Values estimated by a neural network for materials that may not exist (not simulated directly).

## Al3Ge2Sb3 (space group R3m), interchange of one Ge atom and one Sb atom, charge: 0
ML-r²SCAN results
energy to exchange two nearby atoms: 0.06 eV

## IrMnCaO6 (space group P312), interchange of one Ir atom and one Mn atom, charge: 0
ML-r2SCAN+U results
energy to exchange two nearby atoms: 0.35 eV

## TiCuAu4 (space group Pmmm), Ti and Au on each other's sites, charge: 0
ML-r²SCAN results
energy to exchange two nearby atoms: 1.18 eV

## AgCu4Zr (space group F-43m), interchange of one Ag atom and one Cu atom, charge: 0
ML-r²SCAN results
energy to exchange two nearby atoms: 0.75 eV

## MgLi2GeTe4 (space group I-42m), interchange of one Te atom and one Li atom, charge: 0
ML-r2SCAN+rVV10 results
energy to exchange two nearby atoms: 3.09 eV

## Tc2MoSi (space group P42/n), interchange of one Mo atom and one Tc atom, charge: 0
ML-r²SCAN results
energy to exchange two nearby atoms: 0.14 eV

## AlS (space group R-3m), Al and S on each other's sites, charge: 0
ML-r2SCAN+rVV10 results
energy to exchange two nearby atoms: 5.44 eV

## Cu5Ga2 (space group C2/m), interchange of one Cu atom and one Ga atom, charge: 0
ML-r²SCAN results
energy to exchange two nearby atoms: 0.15 eV

## CoMn2 (space group I4/mmm), interchange of one Co atom and one Mn atom, charge: 0
ML-r²SCAN results
energy to exchange two nearby atoms: 0.22 eV

## La2CaN (space group R-3m), interchange of one La atom and one Ca atom, charge: 0
ML-r²SCAN results
energy to exchange two nearby atoms: 0.13 eV

## In2ZnGeN4 (space group I-42m), interchange of one In atom and one Ge atom, charge: 0
ML-r²SCAN results
energy to exchange two nearby atoms: 0.66 eV

## TaLa8Sr7N16 (space group P-43m), interchange of one La atom and one N atom, charge: 0
ML-r²SCAN results
energy to exchange two nearby atoms: 4.90 eV

## TiBaSi2O7 (space group Cmcm), interchange of one Si atom and one Ti atom, charge: 0
ML-r²SCAN results
energy to exchange two nearby atoms: 2.45 eV

## PtCa2 (space group I4/mcm), interchange of one Ca atom and one Pt atom, charge: 0
ML-r²SCAN results
energy to exchange two nearby atoms: 3.48 eV

## Cu4Ga8Sr3Ba (space group Cmcm), interchange of one Cu atom and one Ga atom, charge: 0
ML-r²SCAN results
energy to exchange two nearby atoms: 0.16 eV

## Te8IrRu3Rh2Se4 (space group C2/c), interchange of one Rh atom and one Ru atom, charge: 0
ML-r²SCAN results
energy to exchange two nearby atoms: 0.10 eV

## Ti3Pt2 (space group P63/mmc), interchange of one Pt atom and one Ti atom, charge: 0
ML-r²SCAN results
energy to exchange two nearby atoms: 1.63 eV

## Ba3Sn2O7 (space group Cmcm), Sn and Ba on each other's sites, charge: 0
ML-r²SCAN results
energy to exchange two nearby atoms: 4.52 eV

## Ga2Sm5C3 (space group R-3m), interchange of one Ga atom and one Sm atom, charge: 0
ML-r²SCAN results
energy to exchange two nearby atoms: 3.33 eV

## Fe15VP64 (space group C2), interchange of one Fe atom and one V atom, charge: 0
ML-r²SCAN results
energy to exchange two nearby atoms: 1.01 eV

## ZnFeSc2C (space group P4/mmm), interchange of one Sc atom and one C atom, charge: 0
ML-r²SCAN results
energy to exchange two nearby atoms: 5.98 eV

## Au6BiAg12In (space group R-3m), interchange of one Au atom and one Bi atom, charge: 0
ML-r²SCAN results
energy to exchange two nearby atoms: 0.37 eV

## Zn2Y (space group Cmcm), interchange of one Zn atom and one Y atom, charge: 0
ML-r²SCAN results
energy to exchange two nearby atoms: 2.29 eV

## SnGaScCaBaO3 (space group P4/nmm), interchange of one Sn atom and one Ca atom, charge: 0
ML-r²SCAN results
energy to exchange two nearby atoms: 4.62 eV

## Pd5Se (space group Cmmm), interchange of one Pd atom and one Se atom, charge: 0
ML-r²SCAN results
energy to exchange two nearby atoms: 1.06 eV

## Zr3HfC2 (space group R3m), interchange of one C atom and one Zr atom, charge: 0
ML-r²SCAN results
energy to exchange two nearby atoms: 10.55 eV

## Mo16GdO44 (space group P1), interchange of one Gd atom and one Mo atom, charge: 0
ML-r2SCAN+U results
energy to exchange two nearby atoms: 2.46 eV

## ZnCdTe2 (space group I-42d), interchange of one Cd atom and one Zn atom, charge: 0
ML-r2SCAN+rVV10 results
energy to exchange two nearby atoms: 0.03 eV

## Pd2NiSi3 (space group Pnma), interchange of one Si atom and one Pd atom, charge: 0
ML-r²SCAN results
energy to exchange two nearby atoms: 1.70 eV

## Mg2BPN4 (space group Pmn21), interchange of one B atom and one Mg atom, charge: 0
ML-r²SCAN results
energy to exchange two nearby atoms: 2.19 eV

## YMg9Pd3 (space group C2/m), Pd and Mg on each other's sites, charge: 0
ML-r²SCAN results
energy to exchange two nearby atoms: 0.85 eV

## WHfSi2 (space group Pbam), interchange of one W atom and one Si atom, charge: 0
ML-r²SCAN results
energy to exchange two nearby atoms: 3.09 eV